# Estimates from a network trained on simulations for real and hypothetical materials (not first-principles results)

Ca3Zn2Th2O12 (P1) by ML-HSE06 => predicted band gap 4.3 eV
RaYbNaS3 (#63) by ML-HSE06 => predicted band gap 2.3 eV
Na2Nb2MoS6 (R32) by ML-HSE06 => predicted band gap 1.4 eV
ThBe3SiNiO8 (P21/c) by ML-HSE06 => predicted band gap 5.1 eV
SrCdCo3Se8 (#38) by ML-HSE06 => predicted band gap 0.0 eV
LiNiAsS3 (#19) by ML-DD-RSH-CAM with spin-orbit coupling => predicted band gap 2.4 eV
In5Ga2AlSb8 (P-4) by ML-HSE06 => predicted band gap 0.7 eV
Hf28H30O2As2 (#2) by ML-HSE06 => predicted band gap 0.0 eV